Estimated by a model fitted to DFT

At the surrogate r2SCAN+rVV10 level, RbLuO2 (0001) with a MgV2O6 (10-1) overlayer shows an interfacial work of separation of 0.5 J m-2.
At the surrogate r2SCAN+rVV10 level, LaCu2 (0001) with an YCu5 (11-21) overlayer shows an interfacial work of separation of 2.9 J m-2.
At the surrogate r2SCAN+rVV10 level, KErTe2 (10-14) with an AlTaO4 (010) overlayer shows an interfacial work of separation of 0.9 J m-2.
According to surrogate r2SCAN+rVV10, Pa-3 CuS2(100) on Ibam SiSe2(110) (remark: this method failed a lab check: work of separation) has an interfacial work of separation of 0.2 J m-2.